Rough figures, taken from calculations and perturbed at random

wurtzite GaN, first-neighbour pair formed by the S-on-N substitution and As on the N sublattice by approximate HSE06 -> binding energy when E_F lies at the valence band's top 0.09 eV
α-Al2O3, single Ca atom replacing Al next to the Si_Al substitutional defect by approximate HSE06 (remark: some electrons of Ca_Al–Si_Al(-4) may be the host's own; the host may rearrange around Ca_Al–Si_Al(-4); some electrons of Si_Al(-3) may be the host's own) -> binding energy (positive if they attract) (Ca_Al(-1) + Si_Al(-3) → Ca_Al–Si_Al(-4)) -0.03 eV
4H-SiC, B_C-V_Si pair by approximate HSE06 (remark: B_C–v_Si(-2) can rearrange into a lower defect; B_C–v_Si can rearrange into a lower defect) -> energy of the -2/-3 transition above the valence band top 2.41 eV
orthorhombic Si2N2O, O at a N site next to an extra, interstitial H atom by approximate HSE06 -> binding energy, neutral complex from neutral partners 3.94 eV
bixbyite In2O3 in Ia-3, complex of Ge in place of one In atom and W replacing an In atom by approximate HSE06 -> ε(+4/+2) − E_V 1.73 eV
WSe2 in P63/mmc, In migration by the interstitial mechanism, bulk 2H, charge +1 by approximate r2SCAN (remark: r2SCAN's barrier changed by -0.24 eV from the smaller supercell to the larger, so it may not be converged in the cell's size) -> hopping barrier for long-range diffusion (within the (0 0 1) plane) 1.34 eV
BAs, Cl interstitial, q = +1, zinc-blende by approximate r2SCAN -> rate-limiting migration barrier (in all three dimensions) 1.34 eV
β-Si3N4, N vacancy with B occupying one Si site as its nearest neighbour by approximate HSE06 -> binding energy when E_F lies at mid-gap 2.95 eV